Every entry in this file is a machine-learned estimate of what the listed functional would return, not a calculated or measured result. Some random noise has been added.

Turning to Pd(111) deposited over 13.0 H atoms per square nanometre on ζ-Fe2N-type Mo2C(101) (remark: not checked against measurements), the ML-r2SCAN relaxed film-substrate work of separation amounts to 2.4 J/m².
ML-r2SCAN predicts the relaxed work of separation (cost per unit area of detaching the film, with the impurity on the more favourable face) for the interface between Tl(0001) and TaC(001) (rock salt structure) containing an amount of S equivalent to 0.56 ML (remark: not checked against measurements) to be about 0.71 J/m2.
The predicted pair binding energy (energy of the isolated neutral defects minus that of the neutral pair) for the Ru_Ge substitutional defect and B at an interstitial site in adjacent positions in the SiGe lattice, using ML-HSE06, is 2.0 eV.
For a system consisting of the vacancy-dopant cluster TeSV in Ge (Fd-3m) (remark: all defects neutral), the ML-HSE06 cumulative binding energy is 4.7 eV.
Next is the F_i defect at the junction of Sr5Ge3 and Si(110) (remark: an idealized interface), where ML-r2SCAN puts the best-site segregation energy (interface minus semiconductor interior) at about -4.13 eV.
Note on AuGa (relaxed from COD 9008926) on Ge(110) with substitutional C at the interface (remark: an idealized interface): segregation energy with ML-r2SCAN is -0.59 eV.
For reference, the ML-r2SCAN dopant segregation energy for one Sn atom in place of a host Si atom located at the Si(111)/TiCu2Al boundary (remark: an idealized interface) is -0.5 eV.
When one Mg atom in place of a host Zn atom as a nearest neighbour of substitutional Sb on the Zn site in ZnSe is treated with ML-HSE06, the neutral binding energy (referenced to the two isolated neutral defects, positive if pairing is favoured) is 1.0 eV.
The ML-r2SCAN prediction for the interface segregation energy of substitutional Se at the buried interface of TiAl2-covered Ge(001) (remark: an idealized interface) is about -2.4 eV.
The ML-HSE06 data give the pair binding strength (energy by which the neutral pair lies below its separate neutral constituents) for a defect pair in zinc-blende CdTe with P on the Te sublattice next to a single Mn atom replacing Cd as about 2.0 eV.
This section concerns Na at an interstitial site at the interface of Mg on Si(110) (remark: an idealized interface), whose segregation energy (final minus initial energy as the dopant leaves the semiconductor interior for the best interface site) in ML-r2SCAN is -0.7 eV.
The ML-r2SCAN+rVV10 functional places the work of separation (relaxed separated slabs minus the joined interface, per unit area, with the impurity on its preferred side) for the Nb(110)-on-TiO2-ended BaTiO3(001) (cubic perovskite structure) interface carrying Mg at 12.6 atoms per nm² (remark: this method failed a lab check: a work of adhesion's change between two substrates) at 2.0 J/m2.
The ML-HSE06 value of the incremental interstitial binding energy for Si (Fd-3m) containing the Hf interstitial attached to a dopant-vacancy complex of composition B3V (remark: all defects neutral) is 5.0 eV.
For the segregation energy (negative when the best interface site is more stable than a site inside the semiconductor) for substitutional S on the Si site at the interface of LaRh2 on SiGe(001) (remark: an idealized interface), the ML-r2SCAN value is about -2.5 eV.
ML-r2SCAN puts the segregation energy (final minus initial energy as the dopant leaves the semiconductor interior for the best interface site) for an interstitial Pt atom where RhGa (relaxed from COD 1540930) meets Si(111) (remark: an idealized interface) at -2.18 eV.
Turning to the Fe_i defect and Sb at a site normally held by O side by side in LaAlO3 (R-3c), the ML-HSE06 neutral binding energy (referenced to the two isolated neutral defects, positive if pairing is favoured) amounts to 3.26 eV.
When the Pt3Sn(111)/Pd-ended delafossite-type PdCoO2(0001) stack with Cl at 1/2 monolayer coverage between the layers (remark: not checked against measurements) is treated with ML-r2SCAN, the work of separation after relaxation is about 0.4 J/m².
